Approximate values: calculated results with some random noise added.

According to approximate r²SCAN, the lowest energy found at a separation of 3.96 Å relative to the nearest-neighbor pair (charge state +1) for a complex of a F atom occupying an O lattice site and a Hf atom occupying a Zr lattice site in monoclinic zirconium oxide (#14) equals about 0.04 eV.
The approximate r²SCAN number for the lowest energy found at a separation of 3.85 Å relative to the nearest-neighbor pair (charge state 0) of a complex of substitutional Al and substitutional N in elemental silicon is 1.4 eV.
According to approximate r²SCAN, the lowest energy found at a separation of 5.06 Å relative to the nearest-neighbor pair (charge state 0) for a complex of a Mo atom occupying a W lattice site and a S vacancy defect in 2H-tungsten disulphide equals about -0.1 eV.
With exchange and correlation described by approximate r²SCAN, the lowest energy found at a separation of 5.15 Å relative to the nearest-neighbor pair (charge state +2) for a complex of a F atom occupying an O lattice site and a Hf atom occupying a La lattice site in A-type lanthanum(III) oxide is 0.04 eV.
Within the approximate r²SCAN approximation, the lowest energy found at a separation of 3.64 Å relative to the nearest-neighbor pair (charge state -3) for N on O's site next to a vacancy of Mg in MgO (Fm-3m) (remark: N_O–v_Mg can rearrange into a lower defect) takes the value about -0.9 eV.
